Every entry in this file is a machine-learned estimate of what the listed functional would return, not a calculated or measured result. Some random noise has been added.

The short answer is that the ML-predicted HSE06 neutral-state binding energy for the first-neighbour pair formed by the Ga-on-Si substitution and In substituting for Ge in SiGe, ordered as zinc blende (the real alloy is random) is 0.71 eV.
Turning to a single Fe interstitial and the W_Ge substitutional defect on neighbouring sites in SiGe (F-43m) (remark: all defects neutral), the ML-predicted HSE06 pairwise binding energy amounts to 1.81 eV.
ML-predicted HSE06 predicts the pair binding energy (energy of the isolated neutral defects minus that of the neutral pair) for the Cu_i defect and the Ru interstitial in adjacent positions in the Si lattice to be 0.9 eV.
With ML-predicted HSE06, the pair binding strength (energy by which the neutral pair lies below its separate neutral constituents) for a pair of adjacent defects in SiGe (F-43m) comprising Bi at a site normally held by Si and the Y_Ge substitutional defect is 2.17 eV.
The ML-predicted HSE06 data give the defect-defect binding energy for the Cu interstitial adjacent to Mg occupying one Ge site in SiGe, ordered as zinc blende (the real alloy is random) (remark: all defects neutral) as 2.1 eV.
Q: What is the ML-predicted HSE06 defect-pair binding energy for Si (Fd-3m) with Nb at a site normally held by Si sitting right next to a single O atom replacing Si (remark: all defects neutral)? A: 2.1 eV.
[ML-predicted HSE06] The total neutral-cluster binding energy for a vacant site bordered by two Sn and one Ga in substitutional positions in Ge (Fd-3m) is 2.00 eV.
Property: binding energy; system: an extra Mn atom between lattice sites in the first coordination shell of a single B interstitial in SiGe (remark: all defects neutral); ML-predicted HSE06 value: 2.5 eV.
Here the pairwise binding energy for the first-neighbour pair formed by a vacancy left by a missing Si atom and the Li-on-Si substitution in SiGe (remark: all defects neutral) is given by ML-predicted HSE06 as 1.91 eV.
What does ML-predicted HSE06 give for the binding energy (cost of moving the two defects far apart, all species neutral) of an interstitial Cu atom and Ba substituting for Ge side by side in germanium? 2.0 eV.
For the complex formed when the Zr interstitial joins the vacancy-centred Sb2V cluster in silicon (remark: all defects neutral), the interstitial trapping energy expected from ML-predicted HSE06 is about 2.2 eV.
ML-predicted HSE06 binding energy (energy released when two neutral defects form a neutral pair) for one O atom in an interstitial position immediately neighbouring a single Al atom replacing Ge in Ge: about 0.8 eV.
Q: What is the ML-predicted HSE06 pair stabilization energy (energy saved by combining two neutral defects into a neutral complex) for a complex of substitutional Ta on the Ge site and N on a host lattice site at nearest-neighbour separation in Ge (Fd-3m)? A: 2.76 eV.
The short answer is that the ML-predicted HSE06 total cluster binding energy for a dopant-vacancy complex of composition Si3ZnV in Ge (remark: all defects neutral) is 1.9 eV.
